A machine-learned model estimated all of the following values to approximate the stated functional; they are not calculations or measurements. Some random noise has been added.

[estimated r2SCAN] The segregation energy (energy change on moving the dopant from inside the semiconductor to its most stable interface site) for the Gd/Si(001) interface with the vanadium interstitial (remark: an idealized interface) is -2.2 eV.
Estimated HSE06 predicts the defect-pair binding energy (all species neutral, positive for attraction) for the Pt interstitial paired with Cu at an interstitial site at nearest-neighbour distance in Ga2O3 (C2/m) to be 1.0 eV.
Question: For the nearest-neighbour pair of Se at a site normally held by C and the Na-on-Si substitution in 4H-SiC, what is the pair stabilization energy (energy saved by combining two neutral defects into a neutral complex) in estimated HSE06? Answer: about 4.3 eV.
For Pd at a site normally held by Zr with Mn at a site normally held by Si as its nearest neighbour in ZrSiO4, the pair stabilization energy (energy saved by combining two neutral defects into a neutral complex) at the estimated HSE06 level of theory is 2.08 eV.
Entry for the Ta (bcc)/Ge(001) interface with a single Ag interstitial (remark: an idealized interface): estimated r2SCAN segregation energy (minimum dopant energy over interface sites minus its energy within the semiconductor) = -2.3 eV.
Property: defect binding energy (pair and separate parts all uncharged, positive means bound); system: a defect pair in germanium with Ag at an interstitial site next to the Li_i defect; estimated HSE06 value: 0.70 eV.
For substitutional Fe on the Ge site immediately neighbouring an interstitial Cl atom in germanium (remark: all defects neutral), the defect-defect binding energy expected from estimated HSE06 is 1.11 eV.
The estimated r2SCAN+rVV10 prediction for the relaxed film-substrate work of separation of Au(111) on baddeleyite-type ZrO2(001) with N at an areal density of 6.2 nm^-2 trapped beneath the film (remark: this method failed a lab check: a work of adhesion's change between two substrates) is 0.3 J/m².
Estimated r2SCAN puts the segregation energy (negative when the best interface site is more stable than a site inside the semiconductor) for the amorphous Ba0.8La0.2O1.1/Si(001) interface with an extra Pt atom between lattice sites (remark: an idealized interface; a learned potential made the glass) at about -0.7 eV.
What does estimated HSE06 give for the pair binding strength (energy by which the neutral pair lies below its separate neutral constituents) of interstitial Zn directly beside In substituting for Si in SiGe, ordered as zinc blende (the real alloy is random)? 1.3 eV.
For an interstitial Na atom as a nearest neighbour of one Pd atom in an interstitial position in GeO2 (P3121), the pair dissociation energy (energy needed to split the neutral pair into isolated neutral defects) expected from estimated HSE06 is 1.4 eV.
System: a complex of Zr at a site normally held by Al and a vacancy on the Al sublattice at nearest-neighbour separation in AlAs; functional: estimated HSE06; association energy (energy released on pairing, with all species neutral): about 1.79 eV.
